Predictions of a model fitted to DFT for known or invented materials (not simulated directly)

formula & space group & method & shear modulus [GPa] \\
\hline
Cu$_5$Zn$_4$ & No. 139 & ML-r2SCAN & 39.4 \\
YIr4Ge6 & I-42m & ML-r2SCAN & 75 \\
MgBe$_4$Se$_2$S$_3$ & No. 5 & ML-r2SCAN+rVV10 & 46.9 \\
YRuSn & No. 129 & ML-r2SCAN & 41.5 \\